# Learned estimates of DFT results for materials that may not exist

When lanthanum substituting for barium (La_Ba) in calcium barium arsenide Ca₂BaAs₂ (#36) is calculated with ML-r2SCAN+rVV10 with HSE06 band edges (remark: further charges may be stable), the (0/+) charge transition level above the VBM is 1.75 eV.

We ran ML-r2SCAN+rVV10 with HSE06 band edges on Ni on Ag's site in AgZnGaTe3 (Cm) (remark: further charges may be stable) and found that its (0/+) charge transition level above the VBM is 0.19 eV.

When nitrogen substituting for oxygen (N_O) in strontium lutetium oxide SrLu₂O₄ (#62) is calculated with ML-hybrid DFT (HSE06) (remark: further charges may be stable), the (0/+) charge transition level above the VBM is 1.05 eV.

When hydrogen in an interstitial position (Hᵢ) in magnesium titanium selenide Mg₃TiSe₅ (#12) is calculated with ML-r2SCAN+rVV10 with HSE06 band edges (remark: further charges may be stable), the (0/+) charge transition level above the VBM is 1.04 eV.

When chromium substituting for yttrium (Cr_Y) in yttrium fluoride YF₃ (#62) is calculated with ML-hybrid DFT (HSE06) (remark: further charges may be stable), the (0/+) charge transition level above the VBM is 2.30 eV.

We ran ML-DD-RSH-CAM on a tantalum-on-thallium antisite defect (Ta_Tl) in thallium tantalum oxide TlTa₃O₉ (#11) (remark: further charges may be stable) and found that its (0/+) charge transition level above the VBM is 4.07 eV.

We ran ML-hybrid DFT (HSE06) on selenium substituting for arsenic (Se_As) in magnesium arsenide MgAs₂ (#98) (remark: further charges may be stable) and found that its (0/+) charge transition level above the VBM is 1.37 eV.

We ran ML-r2SCAN with HSE06 band edges on a native strontium interstitial (Srᵢ) in strontium tungsten oxide SrWO₄ (#88) (remark: further charges may be stable) and found that its (0/+) charge transition level above the VBM is 4.83 eV.

We ran ML-r2SCAN with HSE06 band edges on a nitrogen-on-zinc antisite defect (N_Zn) in Zn₄SiN₄ (#137) (remark: further charges may be stable) and found that its (0/+) charge transition level above the VBM is 1.08 eV.

We ran ML-DD-RSH-CAM on indium substituting for cadmium (In_Cd) in ordered Mg₀.₄Cd₀.₆Se (#119) (remark: further charges may be stable) and found that its (0/+) charge transition level above the VBM is 2.87 eV.

When Ho on Na's site in Na2UF8 (I4/mmm) is calculated with ML-r2SCAN with HSE06 band edges (remark: further charges may be stable; 4f levels left out), the (0/+) charge transition level above the VBM is 3.74 eV.

When the oxygen vacancy (V_O) in CsHSi₂O₅ (#62) is calculated with ML-hybrid DFT (HSE06) (remark: further charges may be stable), the (0/+) charge transition level above the VBM is 2.94 eV.

We ran ML-r2SCAN with HSE06 band edges on niobium substituting for indium (Nb_In) in InAlHoPO₇ (#9) (remark: further charges may be stable; 4f levels left out) and found that its (0/+) charge transition level above the VBM is 3.83 eV.

We ran ML-r2SCAN with HSE06 band edges on Cl on O's site in TlHCO2 (Pnna) (remark: further charges may be stable) and found that its (0/+) charge transition level above the VBM is 2.45 eV.

We ran ML-r2SCAN+rVV10 with HSE06 band edges on the arsenic vacancy (V_As) in Cs₇SiAs₇S₁₅ (#1) (remark: further charges may be stable) and found that its (0/+) charge transition level above the VBM is 0.84 eV.

When a nitrogen-on-aluminum antisite defect (N_Al) in calcium aluminum nitride Ca₆AlN₅ (#193) is calculated with ML-hybrid DFT (HSE06) (remark: further charges may be stable), the (0/+) charge transition level above the VBM is 1.45 eV.

We ran ML-r2SCAN with HSE06 band edges on zirconium substituting for bismuth (Zr_Bi) in MoBi₂O₅Cl₂ (#13) (remark: further charges may be stable) and found that its (0/+) charge transition level above the VBM is 2.49 eV.

We ran ML-hybrid DFT (HSE06) on Mg on Al's site in AlPO4 (P3121) (remark: further charges may be stable) and found that its (0/+) charge transition level above the VBM is 0.12 eV.

When P on As's site in PtSi3As2 (P1) is calculated with ML-r2SCAN with HSE06 band edges (remark: further charges may be stable), the (0/+) charge transition level above the VBM is 0.01 eV.

When Pm on Ca's site in Ca2Ge (Pnma) is calculated with ML-r2SCAN with HSE06 band edges (remark: further charges may be stable; 4f levels left out), the (0/+) charge transition level above the VBM is 0.71 eV.

We ran ML-r2SCAN+rVV10 with HSE06 band edges on Gd on Be's site in BePt4S5 (P42/m) (remark: further charges may be stable; 4f levels left out) and found that its (0/+) charge transition level above the VBM is 1.64 eV.

When In on Cd's site in CdS (Fm-3m) is calculated with ML-r2SCAN with HSE06 band edges (remark: further charges may be stable), the (0/+) charge transition level above the VBM is 1.18 eV.

We ran ML-r2SCAN with HSE06 band edges on strontium substituting for cesium (Sr_Cs) in cesium scandium oxide CsScO₂ (#15) (remark: further charges may be stable) and found that its (0/+) charge transition level above the VBM is 4.86 eV.

We ran ML-r2SCAN with HSE06 band edges on magnesium substituting for copper (Mg_Cu) in potassium bismuth copper sulfide KBi₂CuS₄ (#36) (remark: further charges may be stable) and found that its (0/+) charge transition level above the VBM is 1.48 eV.